Surrogate-model predictions

Task: estimate the ML-predicted r²SCAN result for vacancy-mediated silver diffusion on the silicon sublattice in orthorhombic NiSi.
Answer: migration barrier 1.81 eV

Task: estimate the estimated HSE06 result for phosphorus replacing oxygen adjacent to a cobalt interstitial defect in wurtzite ZnO.
Answer: complex binding energy for Fermi level at the conduction band minimum (> 0 is attractive) 0.85 eV

Q: What does estimated HSE06 give for Be on C's site next to Be on C's site in C (Fd-3m)?
A: The complex binding energy for Be_C^{0} + Be_C^{0} → (Be_C-Be_C)^{0} (> 0 is attractive) is 4.23 eV.

Q: What does surrogate HSE06 give for a copper interstitial defect adjacent to a sodium interstitial defect in c-Si?
A: The complex binding energy for neutral defects (> 0 is attractive) is 0.37 eV.

Q: What does surrogate HSE06 give for potassium replacing zirconium adjacent to silicon replacing zirconium in monoclinic ZrO2 (No. 14)?
A: The complex binding energy for neutral defects (> 0 is attractive) is 1.81 eV.

Q: What does ML-estimated HSE06 give for niobium replacing gallium adjacent to a fluorine interstitial defect in beta-Ga2O3 (No. 12)?
A: The complex binding energy for Nb_Ga^{+2} + F_i^{-1} → (Nb_Ga-F_i)^{+1} (> 0 is attractive) is 1.27 eV.

Task: estimate the estimated HSE06 result for beryllium replacing silicon adjacent to calcium replacing silicon in 4H-SiC (remark: shallow levels aren't counted).
Answer: (0/−1) acceptor level above the valence band 0.81 eV

Q: What does estimated r²SCAN give for interstitial palladium (Pd_i) diffusion in polar orthorhombic HfO2 (q=+4)?
A: The migration barrier is 3.03 eV.

Q: What does surrogate HSE06 give for Sn on Mg's site next to a vacancy of O in MgO (Fm-3m)?
A: The complex binding energy for neutral defects (> 0 is attractive) is 1.4 eV.

Q: What does ML-estimated HSE06 give for K on W's site next to O on S's site in 2H-WS2 (P63/mmc) (remark: shallow levels aren't counted)?
A: The (−2/−3) triple acceptor level above the valence band is 1.12 eV.

Task: estimate the ML-HSE06 result for silver replacing aluminum adjacent to iron replacing aluminum in wurtzite AlN.
Answer: complex binding energy for neutral defects (> 0 is attractive) 0.37 eV

Q: What does estimated HSE06 give for silicon replacing beryllium adjacent to a sodium interstitial defect in α-BeO?
A: The complex binding energy for Si_Be^{-2} + Na_i^{+1} → (Si_Be-Na_i)^{-1} (> 0 is attractive) is 2.78 eV.

Q: What does ML-estimated HSE06 give for Sb on Ge's site next to interstitial Cu in diamond-cubic Ge (Fd-3m)?
A: The complex binding energy for Sb_Ge^{+1} + Cu_i^{+1} + 2 e⁻ → (Sb_Ge-Cu_i)^{0} (> 0 is attractive) is -0.11 eV.

Q: What does estimated HSE06 give for C on Hf's site next to Y on Si's site in HfSiO4 (I41/amd)?
A: The complex binding energy for Fermi level in the middle of the gap (> 0 is attractive) is 1.49 eV.

Task: estimate the estimated HSE06 result for W migration by the interstitial mechanism in Al2O3 (R-3c) (corundum, charge +3).
Answer: migration barrier 3.37 eV

Q: What does ML-r²SCAN give for interstitial hafnium (Hf_i) diffusion in zinc-blende BAs (q=+3)?
A: The migration barrier is 2.47 eV.

Q: What does estimated HSE06 give for arsenic replacing oxygen adjacent to gallium replacing strontium in antiferrodistortive SrTiO3?
A: The complex binding energy for neutral defects (> 0 is attractive) is 2.19 eV.

Q: What does estimated HSE06 give for aluminum replacing boron adjacent to hafnium replacing boron in c-BN (remark: shallow levels aren't counted)?
A: The (+1/0) donor level above the valence band is 4.71 eV.

Task: estimate the surrogate r²SCAN result for vacancy-mediated nitrogen diffusion on the niobium sublattice in bcc Nb.
Answer: migration barrier 1.2 eV

Task: estimate the ML-estimated HSE06 result for the germanium vacancy adjacent to a potassium interstitial defect in rutile GeO2 (No. 136).
Answer: complex binding energy for V_Ge^{-3} + K_i^{+1} → (V_Ge-K_i)^{-2} (> 0 is attractive) 3.04 eV

Q: What does ML-estimated HSE06 give for iron replacing indium adjacent to zirconium replacing indium in zinc-blende InP?
A: The complex binding energy for Fermi level at the conduction band minimum (> 0 is attractive) is 0.34 eV.

Task: estimate the ML-HSE06 result for germanium replacing gallium adjacent to nitrogen replacing arsenic in zinc-blende GaAs (No. 216).
Answer: complex binding energy for Ge_Ga^{+1} + N_As^{0} → (Ge_Ga-N_As)^{+1} (> 0 is attractive) -0.2 eV

Task: estimate the ML-predicted HSE06 result for calcium replacing silicon adjacent to phosphorus replacing silicon in quartz (SiO2) (No. 154).
Answer: complex binding energy for neutral defects (> 0 is attractive) 5.99 eV

Q: What does estimated HSE06 give for C on Ga's site next to interstitial Li in wurtzite GaN (P63mc) (remark: shallow levels aren't counted)?
A: The (+1/0) donor level below the conduction band is 0.3 eV.